Surrogate-model predictions

cubic Mg3NF3(100)/cubic CuI(110) by estimated r2SCAN+rVV10 → work of interfacial separation 0.65 J/m^2
rhombohedral SnSb2Te4(0001)/rhombohedral CaCN2(01-12) by estimated r2SCAN+rVV10 → work of interfacial separation 0.31 J/m^2